Estimates, from a fitted model

Al<sub>0.05</sub>Ga<sub>0.95</sub>N exhibits an ML-estimated phonon thermal conductivity of 66 W/(m K).